scandium hafnium nitride (ScHf₃N₄) (space group #221)
functional: ML-r2SCAN
product of resistivity and mean free path: 8.4 ×10⁻¹⁶ Ω m²

Sc₅Au₆Sn intermetallic (space group #65)
functional: ML-r2SCAN
maximum plasma energy ħω_p: 3.79 eV

NbCu₂Al intermetallic (space group #52)
functional: ML-r2SCAN
R at λ = 550 nm: 50.2 %

HfNiSbP (space group #62)
functional: ML-r2SCAN
ħω_p (intraband, unscreened): 2.97 eV

V₆WIr intermetallic (space group #38)
functional: ML-r2SCAN
elastic constant C44: 68.6 GPa

Li₂MnBr₂Cl₂ (space group #40)
functional: ML-r²SCAN shifted to the HSE06 gap with spin–orbit coupling
direct absorption edge (α = 1 μm⁻¹): 5.18 eV

Ti₂AuN MAX phase
functional: ML-r2SCAN
modulus of elasticity: 228 GPa

Hf₃CN₂ (space group #71)
functional: ML-r2SCAN
mean atomic volume: 11.9 Å³ per atom